ML-r²SCAN predicts that mercury zinc selenide (Hg₂ZnSe₃) [Cc, no. 9] has a static dielectric constant ε_0 of 19.6. ML-r2SCAN+U, with PBEsol+U's ε∞ gives sodium vanadium oxide (NaV₂O₅) [C2/m, no. 12] a static dielectric constant ε_0 of 17.4. ML-r²SCAN predicts that Si₉O₁₇Te [P2₁, no. 4] has a static dielectric constant ε_0 of 4.72. ML-r²SCAN predicts that YMoN3 [R3c] has a static dielectric constant ε_0 of 49.3. ML-HSEsol predicts that silver copper bromide (AgCuBr₂) [R3̄m, no. 166] has a static dielectric constant ε_0 of 6.54. ML-r²SCAN gives ordered In₀.₅Ga₀.₅CSN [P1̄, no. 2] a static dielectric constant ε_0 of 8.3. ML-r²SCAN predicts that ScGa₃SiAg₂O₉ [P1̄, no. 2] has a static dielectric constant ε_0 of 9.8. ML-r²SCAN gives Mg4SnMoN6 [Pnma] a static dielectric constant ε_0 of 11.4. ML-r²SCAN gives Na2CaCl4 [Pbam] a static dielectric constant ε_0 of 6.9. ML-r²SCAN predicts that PbBi2O4 [P42/mbc] has a static dielectric constant ε_0 of 16.8. ML-r²SCAN predicts that Ba2PdC4 [I4/mmm] has a static dielectric constant ε_0 of 14.8. ML-r2SCANh gives strontium hafnium titanium oxide (Sr₃Hf₄Ti₂O₁₅) [P1̄, no. 2] a static dielectric constant ε_0 of 23.1. ML-r2SCAN and r2SCAN+rVV10 predicts that silver magnesium iodide (Ag₂MgI₄) [Pmn2₁, no. 31] has a static dielectric constant ε_0 of 5.82. ML-r2SCAN+U and HSE06 predicts that silver molybdenum sulfide (AgMoS₂) [R3̄m, no. 166] has a static dielectric constant ε_0 of 12.5. ML-r²SCAN gives lithium indium disulfide [R3̄m, no. 166] a static dielectric constant ε_0 of 22.7. ML-r2SCAN+U and HSE06 gives BeGa₂SiAs₄ [I4̄, no. 82] a static dielectric constant ε_0 of 11.5. ML-r2SCAN+U and HSE06 predicts that zinc bismuth tungsten oxide (Zn₂Bi₄WO₁₃) [Imm2, no. 44] has a static dielectric constant ε_0 of 28.1. ML-r2SCAN+U and HSE06 gives strontium manganese tin oxide (Sr₂MnSnO₆) [Fm3̄m, no. 225] a static dielectric constant ε_0 of 25.3. ML-r²SCAN gives In₄SiS₄ [Cmmm, no. 65] a static dielectric constant ε_0 of 27.7. ML-r2SCAN+rVV10 gives calcium magnesium zinc telluride (CaMg₈Zn₃Te₁₂) [P1, no. 1] a static dielectric constant ε_0 of 8.0. ML-r2SCAN and HSE06 gives cadmium manganese lanthanum sulfide (CdMnLa₄S₈) [C2, no. 5] a static dielectric constant ε_0 of 22.4. ML-r2SCAN and r2SCAN+rVV10 predicts that C₈H₄Br₆ [C2/c, no. 15] has a static dielectric constant ε_0 of 4.29. ML-r²SCAN gives dilanthanum trisulfide [P6₁, no. 169] a static dielectric constant ε_0 of 18.7. ML-r²SCAN gives Zn₂OS [I4̄2d, no. 122] a static dielectric constant ε_0 of 9.7. ML-r2SCAN and r2SCAN+rVV10 gives Rb₂PtTeSe [Imm2, no. 44] a static dielectric constant ε_0 of 8.8. ML-r²SCAN gives ordered CaMg₀.₅Zn₀.₅MnP₂ [P1̄, no. 2] a static dielectric constant ε_0 of 18.3. ML-r²SCAN gives GeZr₂O₆ [P4₃2₁2, no. 96] a static dielectric constant ε_0 of 18.0. ML-r2SCAN and r2SCAN+rVV10 gives Ag₂CdGeTe₄ [I4̄, no. 82] a static dielectric constant ε_0 of 13.9. ML-r²SCAN predicts that ordered Ca₀.₅Sr₀.₅ZnOSe [P3m1, no. 156] has a static dielectric constant ε_0 of 10.6. ML-r2SCAN and r2SCAN+rVV10 predicts that Ge2As2Se5 [P-3m1] has a static dielectric constant ε_0 of 204. ML-r2SCAN and HSE06 predicts that ZnAl2P2S [Pmn21] has a static dielectric constant ε_0 of 9.2. ML-r2SCAN and r2SCAN+rVV10 predicts that calcium monotelluride [Fm3̄m, no. 225] has a static dielectric constant ε_0 of 11.0.